Estimated by a model fitted to DFT

[ML-predicted r²SCAN+rVV10] P6/mmm AlB2(10-12) on P4/mcc TaTe4(100): separation work = 0.75 J m-2
[ML-predicted r²SCAN+rVV10] orthorhombic Y4C5(100) on a face-centered cubic Rh(111) substrate: separation work = 2.52 J m-2
[ML-predicted r²SCAN+rVV10] cubic BaMoO3(110) on a monoclinic Ti8Se3(001) substrate: separation work = 2.52 J m-2
[ML-predicted r²SCAN+rVV10] Ir(001)/NaTaO3(120) interface (remark: this method failed a lab check: a work of adhesion's change between two substrates): ideal work of separation (W_sep) = 1.34 J m-2
[ML-predicted r²SCAN+rVV10] tetragonal Ti5Te4(110) on a hexagonal NbN(10-11) substrate: separation work = 1.81 J m-2
[ML-predicted r²SCAN+rVV10] Ti(0001)/Mo2C(101) interface (remark: this method has passed no lab check, and failed one on pairs that react): ideal work of separation (W_sep) = 5.15 J m-2
[ML-predicted r²SCAN+rVV10] trigonal Ta2C(10-10) on an orthorhombic TlF(100) substrate (remark: this method failed a lab check: work of separation): separation work = 1 J m-2
[ML-predicted r²SCAN+rVV10] bcc Cr(111) on a rhombohedral RbPrSe2(0001) substrate (remark: this method failed a lab check: work of separation): separation work = 0.45 J m-2